# Output of a DFT surrogate for materials that may not exist (not simulated directly)

With ML-r2SCAN, we obtain for a WSc/Al2O3 gate stack (remark: a learned potential made the glass) an ideal work of separation with unrelaxed surfaces of 3.8 J m⁻². Calculations on TiN(100) on CuGaTe2(110) with ML-r2SCAN+rVV10 (remark: this method failed a lab check) yield a work of separation W_sep of 0.7 J m⁻². With ML-r2SCAN, we obtain for Ti6CN (P-31c) a ħω_p of 1.8 eV. Calculations on Ca2CoF6 (calcium cobalt fluoride) (I4/mmm) with ML-r2SCAN+U (remark: without LO-TO splitting) yield a maximum zone-center phonon frequency (no LO-TO splitting) of 479 cm-1. With ML-r2SCAN, we obtain for La3CoInS7 (P63) (at 300 K) an isotopically pure lattice thermal conductivity of 1.0 W m-1 K-1. With ML-r2SCAN+rVV10, we obtain for the NdOI homobilayer (remark: this method failed a lab check) an ideal work of separation of 0.25 J m⁻². With an ML model of the study of adsorption in HSE06+D4 (starting from r2SCAN's structures), we obtain for the (201) surface of LaGa6Sn (P4/mmm) a ΔE_ads(CO) at the HSE06-D4 level of -0.6 eV. Calculations on CaPb2S3 (Pnma) with ML-r2SCAN yield a shear modulus μ of 25 GPa.